Every entry in this file is a machine-learned estimate of what the listed functional would return, not a calculated or measured result. Some random noise has been added.

The estimated r2SCAN prediction for the minimum segregation energy (interface minus semiconductor interior, at the most favourable site) of Se occupying one Si site at the interface that Si(111) forms with Pd (remark: an idealized interface) is -1.8 eV.
Result for Zn substituting for Si at the interface that Si(111) forms with Ta5Si3 (relaxed from COD 1528331) (remark: an idealized interface), estimated r2SCAN level, dopant segregation energy (positive if the dopant prefers the semiconductor interior to every interface site): -1.9 eV.
The estimated r2SCAN+rVV10 result for the work of separation (relaxed, with the impurity staying on whichever surface gives the lower energy) of RuO2(110) (rutile structure) covered first with 10.2 atoms of B per square nanometre and then with Cu(111) (remark: this method has passed no lab check, and failed one on pairs that react) is 2.40 J/m2.
For a vacancy with three N on neighbouring lattice sites in germanium after capturing an interstitial Hf atom, the sequential binding energy (energy with which the preformed neutral cluster holds one further neutral interstitial) expected from estimated HSE06 is 4.73 eV.
The entry for the Ti-on-Ga substitution and a vacancy on the As sublattice side by side in GaAs (F-43m) records the estimated HSE06 association energy (energy released on pairing, with all species neutral) as 1.1 eV.
The segregation energy that estimated r2SCAN assigns to Be on the Ge sublattice at the plane of contact between MoSi2 and Ge(111) (remark: an idealized interface) is -0.26 eV.
Estimated r2SCAN puts the interfacial work of separation (both surfaces relaxed, impurity retained by the one that binds it more strongly) for V-ended aluminium diboride-type VB2(0001) covered first with Mn at a coverage of 0.38 ML and then with CoAl(110) (remark: not checked against measurements) at 3.32 J/m².
Estimated binding energy (separated minus paired, all defects neutral) for the nearest-neighbour configuration of substitutional S on the Se site and Ga on the Zn sublattice in zinc-blende ZnSe (estimated HSE06): 0.8 eV.
For the neutral-pair binding energy (positive when the pair is more stable than its separate neutral parts) for a pair of adjacent defects in GeO2 (P42/mnm) comprising substitutional P on the O site and the Ag_i defect, the estimated HSE06 value is about 2.89 eV.
Estimated r2SCAN segregation energy per dopant atom for the C interstitial at the interface that Si(001) forms with RhSi (remark: an idealized interface): -2.2 eV.
The defect binding energy (pair and separate parts all uncharged, positive means bound) that estimated HSE06 assigns to Mg occupying one Ge site in the first coordination shell of Si on a host lattice site in Ge is 0.30 eV.
Method: estimated r2SCAN+rVV10; property: work of separation (relaxed, with the impurity staying on whichever surface gives the lower energy); structure: an overlayer of Mo(110) on TiN(110) (rock salt structure) with 11.2 atoms of O per square nanometre at the buried interface (remark: this method has passed no lab check, and failed one on pairs that react); value: 2.8 J/m².
Turning to Ru(0001)/B-ended aluminium diboride-type HfB2(0001) with 5.0e14 atoms/cm² of Cr between film and substrate (remark: this method has passed no lab check, and failed one on pairs that react), the estimated r2SCAN+rVV10 relaxed separation energy per unit area amounts to about 4.2 J/m2.
With estimated r2SCAN, the interfacial work of separation (both surfaces relaxed, impurity retained by the one that binds it more strongly) for the Cu(001)/SnO2(110) (rutile structure) stack with C at a dose of 8.2e14 cm^-2 between the layers (remark: not checked against measurements) is 1.1 J/m2.
